Machine-learning estimates, not calculations

estimated HSE06 gives interstitial Co next to interstitial Li in diamond cubic Si (Fd-3m) a binding energy for Co_i(0) + Li_i(+1) → Co_i–Li_i(+1) of 0.13 eV. ML-HSE06 gives a single Lu atom replacing Ga directly beside the Ga_N substitutional defect in wurtzite GaN (P63mc) (remark: shallow levels aren't counted) a position of the 0/-1 level above the VBM of 2.53 eV. estimated HSE06 predicts that substitutional Se on the O sublattice paired with Sr in place of one Si atom in α-quartz SiO2 (remark: shallow levels aren't counted) has a thermodynamic charge transition level (-1/-2) from the valence band of 4.81 eV. ML-predicted HSE06 predicts that Sc substituting for In immediately neighbouring C occupying one In site in bixbyite In2O3 (remark: shallow levels aren't counted) has an energy of the +2/+1 transition below the conduction band bottom of 2.01 eV. ML-HSE06 gives copper in place of one hafnium atom next to a H_i interstitial in monoclinic HfO2 (remark: shallow levels aren't counted) a 0/-1 level relative to the VBM of 1.68 eV. estimated HSE06 gives Cd on Al's site next to interstitial Mn in alpha-Al2O3 (R-3c) a pair binding energy for a Fermi level at the conduction band's bottom of 0.08 eV. ML-estimated HSE06 predicts that B at a site normally held by Zr and the N_O substitutional defect side by side in monoclinic ZrO2 has a binding energy (positive if they attract) (B_Zr(-1) + N_O(-1) → B_Zr–N_O(-2)) of 0.1 eV. surrogate HSE06 predicts that a vacancy left by a missing Zr atom and a single Sr atom replacing Hf on neighbouring sites in Hf0.5Zr0.5O2 in hafnia's polar orthorhombic form, with Hf and Zr in alternate (001) planes (remark: shallow levels aren't counted) has a -4/-6 thermodynamic level (from VBM) of 2.51 eV.